Estimates, from a fitted model

# ML-estimated band gap [electron volts]; ML-estimated highest optical phonon frequency [meV]; ML-estimated thermal conductivity λ [W/(cm K)]; ML-estimated bulk modulus [GPa]; ML-estimated Debye temperature [kelvin]
CsNa2TeS6 = 2.26, 54.0, 0.0069, 18, 190
Sr2.63Y0.37Ge0.86Sb2.14Se8 = 1.08, 33.7, 0.00450, 35, 200
LiSrP = 2.10, 48.2, 0.0354, 46, 380
Ga1.96Cu0.04S2.9 = 2.81, 50.7, 0.0282, 48, 310
Cd0.06In0.96Te0.04As0.94 = 0.55, 27.5, 0.071, 58, 230
Cc B3CaLiS6 = 3.35, 119, 0.0201, 28, 310
AsBi2Na3Se11 = 1.38, 34.7, 0.0059, 23, 170
FePrSe3 = 0.54, 30.0, 0.0108, 66, 230
B3In6P5Sb4 = 0.89, 81.8, 0.0501, 79, 290
Zn0.08Mn0.92Ga2Se4 = 2.54, 31.8, 0.0271, 44, 240
C0.2Ge0.8 = 0.99, 82.6, 0.210, 100, 440
Cs2F6Te = 5.15, 66.3, 0.0068, 16, 150
P-3m1 LaZnAg0.85Cu0.15P2 = 0.68, 38.8, 0.0181, 74, 310
C2NiP2S2 = 1.40, 187, 0.074, 25, 270
Fddd Ca0.2Mg0.8Al2S4 = 4.21, 62.4, 0.0232, 64, 420
CsLi0.2K0.8H4S2N2O6 = 6.33, 317, 0.0073, 20, 260
Cd0.71Mg0.29S = 3.10, 42.2, 0.0469, 59, 240
I3Rb = 1.69, 20.5, 0.00457, 6.3, 91
Zn0.95Cd0.05Te = 2.23, 23.3, 0.064, 50, 220
FK3MoO4 = 4.66, 116, 0.0137, 29, 270
Fd-3m Si7Sn = 0.86, 62.9, 0.249, 90, 500
Co3Sn0.26In1.74S2 = 0.46, 50.3, 0.0222, 100, 350
In1.92Cu0.08S2.8 = 1.96, 44.8, 0.0182, 57, 240
Ca3P0.01Sb1.99 = 1.32, 28.4, 0.0156, 39, 240